# Properties predicted by machine learning for known or invented materials

compound & space group & case & method & barrier height for migration [eV] \\
\hline
SrZr$_{3}$CS$_{5}$ & P2$_{1}$/c & v$_{S}$ migration, path: the easiest & ML-r²SCAN on a learned potential's paths & 1.39 \\
CaTe$_{2}$Se$_{2}$ & Pnma & v$_{Te}$ migration, ion charge: -2, path: the easiest & ML-HSE06 on a learned potential's paths & 0.51 \\